Calculated results with some random noise added

2H-molybdenum disulphide, F at the S position paired with W at the Mo position (FS–WMo) by approximate HSE06 hybrid DFT → pairing energy (F_S (q = -1) + W_Mo (q = 0) -> (F_S–W_Mo) (q = -1), > 0 is attractive) -0.57 eV
C-type yttria, Ca at the Y position paired with the Y vacancy (CaY–VY) by approximate HSE06 hybrid DFT (remark: the host may rearrange around Ca_Y–v_Y(0)) → pairing energy (neutral pair from neutral constituents, > 0 is attractive) 0.72 eV
hexagonal boron nitride, H interstitial paired with a H interstitial (Hᵢ–Hᵢ) by approximate HSE06 hybrid DFT (remark: H_i–H_i(+2) is lower with its parts further apart) → pairing energy (Fermi energy at the valence band edge, > 0 is attractive) -0.86 eV
HfO2 (Pca21), Sc on Hf's site next to Zr on Hf's site by approximate HSE06 hybrid DFT → pairing energy (Fermi energy at the conduction band edge, > 0 is attractive) -0.53 eV
gallium nitride, migration of the Cr interstitial, triply positive, unpaired electrons: 3 by approximate r2SCAN meta-GGA → migration energy barrier Em parallel to the (0 0 1) plane 2.22 eV
HZO (Pc, #7), Si at the Hf position paired with the O vacancy (SiHf–VO), atomically ordered alloy by approximate HSE06 hybrid DFT → pairing energy (Si_Hf (q = -1) + V_O (q = 0) -> (Si_Hf–V_O) (q = -1), > 0 is attractive) 0.82 eV
zinc-blende GaAs (F-43m), B on Ga's site next to O on As's site by approximate HSE06 hybrid DFT (remark: B_Ga–O_As(-3) has rearranged away from the named sites) → (-3/-1) defect level above the top of the valence band 1.64 eV
m-zirconium dioxide, Ca at the Zr position paired with Sc at the Zr position (CaZr–ScZr) by approximate HSE06 hybrid DFT (remark: the host may rearrange around Ca_Zr–Sc_Zr(0); the host may rearrange around Ca_Zr(0)) → pairing energy (Ca_Zr (q = 0) + Sc_Zr (q = 0) -> (Ca_Zr–Sc_Zr) (q = 0), > 0 is attractive) 1.01 eV
gallium phosphide, Cd at the Ga position paired with Mg at the Ga position (CdGa–MgGa) by approximate HSE06 hybrid DFT → pairing energy (neutral pair from neutral constituents, > 0 is attractive) 0.23 eV
2H-tungsten disulfide (P6₃/mmc, #194), Cl at the S position paired with Re at the W position (ClS–ReW) by approximate HSE06 hybrid DFT (remark: the donor level of Re_W is probably too deep) → pairing energy (Fermi energy at mid-gap, > 0 is attractive) 0.75 eV
titanium dioxide (I4₁/amd, #141), F–vacancy pair moving on the O sublattice, anatase, triply positive by approximate r2SCAN meta-GGA (remark: The guest and the vacancy have formal charges of one sign, so they may repel, and be kept together only by the definition; The lowest form's or the saddle's largest moves, in the smaller cell and then in HSE06, add up to over 0.8 Å, so HSE06's value is less sure) → 3D migration barrier 1.72 eV
germania (P3₁21, #152), migration of the P interstitial, α-quartz, singly negative by approximate r2SCAN meta-GGA (remark: In r2SCAN a form with the displaced host atom further from the guest, or the host further rearranged, lies up to 0.3 eV below the lowest compact form) → 3D migration barrier 1.65 eV
diamond cubic Si (Fd-3m), As on Si's site next to interstitial C by approximate HSE06 hybrid DFT → pairing energy (As_Si (q = +1) + Cᵢ (q = -1) + e⁻ -> (As_Si–Cᵢ) (q = -1), > 0 is attractive) 0.53 eV
wurtzite beryllium oxide, B at the Be position paired with B at the Be position (BBe–BBe) by approximate HSE06 hybrid DFT → pairing energy (B_Be (q = -1) + B_Be (q = 0) -> (B_Be–B_Be) (q = -1), > 0 is attractive) 2.35 eV
alpha-aluminum oxide, Ga at the Al position paired with a H interstitial (Ga_Al–Hᵢ) by approximate HSE06 hybrid DFT (remark: some electrons of Ga_Al–H_i(-2) may be the host's own) → (-2/-1) defect level above the top of the valence band 7.75 eV
zinc sulphide (F-43m, #216), Sc–vacancy pair moving on the Zn sublattice, zinc-blende, singly negative by approximate r2SCAN meta-GGA → 3D migration barrier 1.16 eV
α-quartz silica, Zr at the Si position paired with a native O interstitial (Zr_Si–Oᵢ) by approximate HSE06 hybrid DFT → pairing energy (Zr_Si (q = 0) + Oᵢ (q = -2) -> (Zr_Si–Oᵢ) (q = -2), > 0 is attractive) 0.88 eV
zinc oxide, Li at the Zn position paired with N at the O position (LiZn–NO) by approximate HSE06 hybrid DFT (remark: Li_Zn probably holds its hole too weakly here) → pairing energy (Fermi energy at the conduction band edge, > 0 is attractive) -1.43 eV
Y3Al5O12 (Ia-3d), Au migration by the interstitial mechanism, garnet, charge +1 by approximate r2SCAN meta-GGA → 3D migration barrier 1.22 eV
4H-SiC (P63mc), B on C's site next to interstitial H by approximate HSE06 hybrid DFT → pairing energy (Fermi energy at mid-gap, > 0 is attractive) 1.48 eV
cubic scandia, Al at the Sc position paired with N at the O position (AlSc–NO) by approximate HSE06 hybrid DFT (remark: the host may rearrange around Al_Sc–N_O(+3)) → (+3/+4) defect level above the top of the valence band 1.63 eV
tin dioxide (P4₂/mnm, #136), In–vacancy pair moving on the Sn sublattice, rutile, net charge -5 by approximate r2SCAN meta-GGA (remark: r2SCAN's barrier changed by -0.46 eV from the smaller supercell to the larger, so it may not be converged in the cell's size; The guest and the vacancy have formal charges of one sign, so they may repel, and be kept together only by the definition) → 3D migration barrier 2.16 eV
zinc-blende CdTe (F-43m), Br on Te's site next to a vacancy of Cd by approximate HSE06 hybrid DFT → pairing energy (Br_Te (q = +1) + V_Cd (q = -2) -> (Br_Te–V_Cd) (q = -1), > 0 is attractive) 0.89 eV
C (Fd-3m), As on C's site next to O on C's site by approximate HSE06 hybrid DFT (remark: As_C–O_C(0) has rearranged away from the named sites) → (0/+1) defect level above the top of the valence band 2.32 eV